Provenance: each value below was estimated by a machine-learned model emulating the named method, and none was calculated or measured. Some random noise has been added.

For one Mn atom in place of a host Si atom next to the Mn interstitial in SiGe (remark: all defects neutral), the estimated HSE06 binding energy is about 2.76 eV.
According to estimated HSE06, the interstitial trapping energy for the defect in germanium made by adding interstitial Hf to the Ga3V complex (remark: all defects neutral) equals about 2.63 eV.
Q: What is the estimated HSE06 pair stabilization energy (energy saved by combining two neutral defects into a neutral complex) for the 1NN complex of a vacancy with Br substituting for Ge in germanium? A: 2.82 eV.
Within estimated HSE06, the total binding energy for the vacancy-dopant cluster Sb3MgV in Ge (remark: all defects neutral) comes to about 6.3 eV.
For the 1NN complex of Ru at an interstitial site with an extra Mn atom between lattice sites in Ge, estimated HSE06 gives the neutral-pair binding energy (positive when the pair is more stable than its separate neutral parts) as 1.29 eV.
At the estimated HSE06 level, the total cluster binding energy for the BAlV complex in Ge (Fd-3m) (remark: all defects neutral) is 0.4 eV.
According to estimated HSE06, the defect-defect binding energy for the 1NN complex of substitutional Ga on the Ge site with one Ta atom in place of a host Si atom in SiGe, ordered as zinc blende (the real alloy is random) (remark: all defects neutral) equals 0.8 eV.
Density functional theory with estimated HSE06 puts the defect-defect binding energy for an extra Ti atom between lattice sites and Pd at an interstitial site side by side in Ge (Fd-3m) (remark: all defects neutral) at 1.13 eV.
The binding energy obtained with estimated HSE06 for the nearest-neighbour pair of a single Pd atom replacing Si and substitutional Cl on the Si site in Si (remark: all defects neutral) is 2.1 eV.
With the estimated HSE06 functional, the defect-pair binding energy (all species neutral, positive for attraction) for a complex of interstitial Pt and the Cu interstitial at nearest-neighbour separation in Ge (Fd-3m) works out to about 0.9 eV.
Checked the estimated HSE06 overall cluster binding energy (all species neutral, positive when more stable than the fully separated parts) for a vacancy whose nearest neighbours include one As and three P in Si and got 7.0 eV.
Note on a pair of adjacent defects in SiGe, ordered as zinc blende (the real alloy is random) comprising the Ag_i defect and an extra Mn atom between lattice sites: binding energy (drop in energy from two distant neutral defects to one neutral pair) with estimated HSE06 is about 0.2 eV.
